ML estimates for known or invented materials:

Formula; Space group; Functional; m*_DOS,h [m_e]
Cs2LiGa3F12; R-3m, no. 166; ML-r2SCAN meta-GGA; 20.8